Surrogate-model predictions

Q: What does ML-predicted r2SCAN+rVV10 give for P63/mmc Ru(0001) on I41/a BaMoO4(101) (remark: this method failed a lab check: work of separation)?
A: The work of separation is 0.8 J/m².

Q: What does ML-predicted r2SCAN+rVV10 give for cubic Cu(110) deposited on cubic Li(110)?
A: The work of separation is 2.2 J/m².

Q: What does ML-predicted r2SCAN+rVV10 give for orthorhombic ZrSi2(021) deposited on trigonal Mg3Sb2(10-11) (remark: this method failed a lab check: work of separation)?
A: The work of separation is 0.78 J/m².

Task: estimate the ML-predicted r2SCAN+rVV10 result for cubic Pt(111) deposited on rhombohedral AlF3(10-11) (remark: this method failed a lab check: work of separation).
Answer: work of separation 0.42 J/m²

Task: estimate the ML-predicted r2SCAN+rVV10 result for P-3m1 MgI2(01-11) on Fm-3m LiCl(100).
Answer: work of separation 0.22 J/m²

Task: estimate the ML-predicted r2SCAN+rVV10 result for NiSi(011) with a Zr(0001) overlayer (remark: this method has passed no lab check, and failed one on pairs that react).
Answer: work of separation 4.19 J/m²

Task: estimate the ML-predicted r2SCAN+rVV10 result for Cmcm CsCuO(100) on F-43m BAs(110).
Answer: work of separation 0.54 J/m²

Q: What does ML-predicted r2SCAN+rVV10 give for W(110) on TiSi2(001) (C54 structure) (remark: this method has passed no lab check, and failed one on pairs that react)?
A: The work of separation is 4.72 J/m².

Task: estimate the ML-predicted r2SCAN+rVV10 result for hexagonal MoSe2(0001) deposited on monoclinic ZnWO4(110).
Answer: work of separation 0.44 J/m²

Task: estimate the ML-predicted r2SCAN+rVV10 result for cubic Nb3Ge(110) deposited on cubic Li(110).
Answer: work of separation 2 J/m²

Task: estimate the ML-predicted r2SCAN+rVV10 result for hexagonal LaSeF(10-10) deposited on hexagonal SrAgP(10-10).
Answer: work of separation 1.18 J/m²

Q: What does ML-predicted r2SCAN+rVV10 give for cubic LiZn(111) deposited on cubic VIr3(110)?
A: The work of separation is 3.76 J/m².